Surrogate-model predictions for known or invented materials:

When SSc2Se2 in Cc, monoclinic is calculated with ML-DFT (r2SCAN) (remark: without LO-TO splitting), the highest phonon wavenumber at q = 0 (without LO–TO splitting) is 324 cm^-1.

When CuMg31O72V15W in P3, trigonal is calculated with ML-DFT (r2SCAN) (remark: without LO-TO splitting), the highest phonon wavenumber at q = 0 (without LO–TO splitting) is 868 cm^-1.